Output of a DFT surrogate for possibly hypothetical materials

We ran ML-RPBE on the (11-22) facet of K4Mn5Ni45As16 (space group P-3m1, trigonal) and found that its DFT-RPBE OH adsorption energy is -0.52 eV.
We ran ML-hybrid DFT (HSE06) on MnSi4P4 (space group P2/m, monoclinic) and found that its predicted VBM–CBM gap is 0.88 eV.
We ran ML-HSE06 with spin-orbit coupling where it matters on GdCuO2 (space group P2_1/m, monoclinic) and found that its CBM effective mass is 0.76 m₀.
We ran ML-DFT (r2SCAN) on the CoRe/a-ZrO2 interface (remark: a learned potential made the glass; this method failed a lab check) and found that its gate electrode EWF is 4.38 eV.
When Ba2CuO2Cl (space group R-3m, rhombohedral) is calculated with ML-r²SCAN and r²SCAN+rVV10, the static relative permittivity is 8.2.
When Gd3NbO7 (space group P-1, triclinic) (for T = 300 K) is calculated with ML-DFT (r2SCAN), the κ_lat without phonon-isotope scattering is 2.24 W/m-K.
We ran ML-r²SCAN+rVV10 on RbCdAs (space group Pnma, orthorhombic) (for T = 300 K) and found that its κ_lat without phonon-isotope scattering is 1.18 W/m-K.
We ran ML-r²SCAN+rVV10 on the (10-10) surface of Ca2MgS3 (space group P-3m1) (from the bulk band edges) and found that its IP is 5.53 eV.
We ran ML-r²SCAN with hybrid band edges on a-Zr0.6Dy0.4O1.8 deposited on 4H-SiC (remark: a learned potential made the glass; this method failed a lab check; 4f levels left out) and found that its conduction-band offset ΔE_c (insulator relative to the semiconductor) is 0.27 eV.
We ran ML-r²SCAN+rVV10 on a film of Ca(111) on MoSi2(001) (remark: this method failed a lab check) and found that its interface separation energy is 2.47 J/m².
When InSn2P3 (space group I4/mmm, tetragonal) is calculated with ML-r²SCAN+rVV10, the B_0 is 81 GPa.
We ran ML-DFT (r2SCAN) on RbSmGaH7 (space group P-1, triclinic) and found that its CBM effective mass is 1.23 m₀.
We ran ML-DFT (r2SCAN) on Rb5Pb (space group Cmmm, orthorhombic) and found that its predicted VBM–CBM gap is 0.00 eV.
When amorphous P51Nb49 oxide is calculated with ML-DFT (r2SCAN) (remark: a learned potential made the glass), the static dielectric constant ε_0 is 13.0.
We ran ML-DFT (r2SCAN) on Co2GaAl (space group Fm-3m, cubic) and found that its shear modulus is 114 GPa.
We ran ML-r²SCAN+rVV10 on C6H16CaBF4Br4 (space group C2/c) and found that its effective mass of holes is 7.3 m₀.